Estimated by a model fitted to DFT

Formula, Case, Functional, Remark, Result
4H-SiC, nearest-neighbour pair of an extra Mn atom between lattice sites and As occupying one Si site, ML-HSE06, shallow levels aren't counted, +1/0 thermodynamic level (from VBM) 2.68 eV
wurtzite AlN, Te_N-N_i complex, estimated HSE06, shallow levels aren't counted, E(0/-2) − E_VBM 4.4 eV
"crystalline InGaZnO4, with Ga and Zn ordered in rows", Mg on Ga's site next to interstitial F, ML-estimated HSE06, -, binding energy of the +1 complex 1.01 eV
α-quartz SiO2, Be on Si's site next to interstitial O, ML-HSE06, -, binding energy for all-neutral constituents 2.77 eV